# Neural-network predictions for real and hypothetical materials

According to ML-DFT-r2SCAN, CaTi3Ni8 in Pmmm, no. 47 has an interband part of Im ε(ω) at a photon energy of 1.25 eV of 41.3.
According to ML-DFT-r2SCAN, YZr3CoF3 in P4/m, no. 83 has an interband part of Im ε(ω) at a photon energy of 1.25 eV of 16.9.
At the ML-DFT-r2SCAN level, Zr3TaNi6MoW4 in R3m, no. 160 shows an interband part of Im ε(ω) at a photon energy of 1.25 eV of 42.4.
At the ML-DFT-r2SCAN level, Mg2Ti5InZr2 in P4/mbm, no. 127 shows an interband part of Im ε(ω) at a photon energy of 1.25 eV of 35.1.